Estimates for ideal, clean interfaces

With ML-estimated r2SCAN+rVV10, we obtain for a film of Td-TaIrTe₄(001) on tetragonal WSi₂(001) an ideal work of separation (W_sep) of 0.82 J/m2. Calculations on a film of CsCl-type HoMg(100) on face-centered cubic Rh(110) with ML-estimated r2SCAN+rVV10 yield an ideal work of separation (W_sep) of 4.83 J/m2.